Properties predicted by machine learning for known or invented materials (not simulated directly)

Within ML-DFT-r2SCAN, Fe0.88Hf0.12 metallic glass (remark: a learned potential made the glass; the modulus is about 15% above a fully relaxed glass's) is found to have an E of 138 GPa.
Within ML-DFT-r2SCAN, La3Y21Al4Rh2 (space group Immm, #71) is found to have a plasma frequency of 1.42 eV.
the baddeleyite-type ZrO2(001)–Pt3Sn(111) interface was studied in ML-r2SCAN+rVV10 with HSE06 band edges, where its electron Schottky barrier equals 1.70 eV.
Within ML-HSE06 + spin-orbit coupling, the junction between In0.1875Al0.0625Ga0.75As and Al0.875Ga0.125As0.625Sb0.375, strained to InP (001) (remark: this method failed a lab check) is found to have a CBO (Al0.875Ga0.125As0.625Sb0.375 relative to In0.1875Al0.0625Ga0.75As) of 0.70 eV.
Within ML-DFT-r2SCAN, the (11-20) facet of Zr6PtAlSb (space group P-6, #174) is found to have a specific surface energy of 1.78 J/m^2.
Mg8Mn7FeSn8F48 (space group P312, #149) was studied in ML-r2SCAN+U+rVV10, where its estimated bandgap equals 3.27 eV.
Within ML-DFT-r2SCAN, CuAuGa2S4 (space group I-4, #82) is found to have a hole eff. mass of 0.99 mₑ.
C12H14MgN4O10 (space group P-1) was studied in ML-r2SCAN+rVV10, where its conduction-band effective mass equals 7.4 mₑ.
Within ML-DFT-r2SCAN, Mg4Co3B6 (space group R-3m, #166) is found to have a plasma frequency of 2.64 eV.
a Pt3Ti/HfSiO4 stack was studied in ML-DFT-r2SCAN (remark: a learned potential made the glass; this method failed a lab check), where its Φm,eff equals 4.91 eV.
Within ML-r2SCAN+D3, a-Ge0.51Se0.28Si0.09Te0.07Sb0.05 (remark: a learned potential made the glass) is found to have a formation energy per atom of -0.04 eV/atom.
Within ML-r2SCAN+rVV10, orthorhombic BaTiO3(010) with a tetragonal Hf2Ge(211) overlayer (remark: this method failed a lab check) is found to have an ideal work of separation of 2.08 J/m^2.
the junction between PbHf0.5Ge0.5O3 and PbSnO3, strained to BaSn0.5Ge0.5O3 (001) was studied in an ML model of a dielectric-dependent hybrid + spin-orbit coupling (remark: this method failed a lab check), where its CBO (PbSnO3 relative to PbHf0.5Ge0.5O3) equals -0.40 eV.
Within ML-DFT-r2SCAN, a ZnIr/HfO2 stack (remark: a learned potential made the glass) is found to have an unrelaxed W_sep of 1.48 J/m^2.
PrNi4In (space group Cmmm, #65) was studied in ML-DFT-r2SCAN, where its resistivity ρ at 300 K equals 18.6 μΩ·cm.
Within ML-HSE06 + spin-orbit coupling, the junction between Si0.46875Ge0.53125 and Si0.4375Ge0.5625, strained to GaAs (001) (remark: this method failed a lab check) is found to have a CBO (Si0.4375Ge0.5625 relative to Si0.46875Ge0.53125) of 0.04 eV.
Within ML-r2SCAN+rVV10, the MgB2(10−11)–Ag(111) interface (remark: this method failed a lab check) is found to have an ideal work of separation of 2.02 J/m^2.
amorphous silicon aluminum boron oxynitride (Si0.55Al0.25B0.2O1.08N0.463) was studied in ML-DFT-r2SCAN (remark: a learned potential made the glass), where its static dielectric constant equals 5.81.
Within ML-r2SCAN with HSE06 band edges, the point defect S_P in AgCPS (space group R3m, #160) (in the growth that favours it most) (remark: further charges may be stable) is found to have a formation energy with the Fermi level at midgap of 2.03 eV.
Within ML-DFT-r2SCAN, amorphous Zr21Cu21La34Sc24 (remark: a learned potential made the glass; the modulus is about 15% above a fully relaxed glass's) is found to have an E of 39.2 GPa.
The (100) facet of MgZrGaPt9 (space group Cm, #8) was studied in ML-DFT-r2SCAN, where its work function Φ equals 4.84 eV.
the junction between AlP0.625Sb0.375 and In0.1875Ga0.8125As0.4375P0.5625, strained to GaAs (001) was studied in ML-HSE06 + spin-orbit coupling (remark: this method failed a lab check), where its CBO (In0.1875Ga0.8125As0.4375P0.5625 relative to AlP0.625Sb0.375) equals 0.16 eV.
K8Ba2LiCuTe4 (space group P6/mmm, #191) was studied in ML-DFT-r2SCAN, where its shear modulus equals 6.9 GPa.
Within ML-DFT-r2SCAN, Y2MgNi2 (space group P4/mbm, #127) is found to have a bulk modulus B of 74 GPa.
the junction between SrTiO3 and Ba0.5Sr0.5Ti0.25Ge0.75O3, strained to SrTiO3 (001) was studied in an ML model of a dielectric-dependent hybrid + spin-orbit coupling (remark: this method failed a lab check), where its VBO (SrTiO3 relative to Ba0.5Sr0.5Ti0.25Ge0.75O3) equals 0.13 eV.
Pd7Cu4Zn (space group P-3m1, #164) was studied in ML-DFT-r2SCAN, where its shear modulus equals 55 GPa.
Within ML-DFT-r2SCAN, RhCa2 (space group C2/m) is found to have a plasma frequency of 2.88 eV.
Within ML-r2SCAN+rVV10, Ra3MnAs2Se10 (space group Pbcn, #60) is found to have an estimated bandgap of 1.04 eV.
AgSiTeO6 (space group C2/c) was studied in ML-DFT-r2SCAN, where its conduction-band effective mass equals 3.1 mₑ.
Ca9GaAl2 (space group P4/mmm, #123) was studied in ML-DFT-r2SCAN, where its plasma frequency equals 2.62 eV.
cubic HfC(100) on orthorhombic Na2PtO2(001) was studied in ML-r2SCAN+rVV10 with HSE06 band edges (remark: this method failed a lab check), where its electron Schottky barrier equals 1.84 eV.
the V2C(111)–Ba(110) interface was studied in ML-r2SCAN+rVV10 (remark: this method failed a lab check), where its ideal work of separation equals 1.85 J/m^2.